# Approximate values from a learned model for possibly hypothetical materials

formula; space group; functional; result
monoclinic HfThZr4Ti2O16; No. 4; ML-r2SCAN+rVV10; elastic shear modulus 77 GPa
1L-ZrS2/Sb(0001) interface; -; ML-r2SCAN+rVV10; Wad (unrelaxed) 0.28 J/m2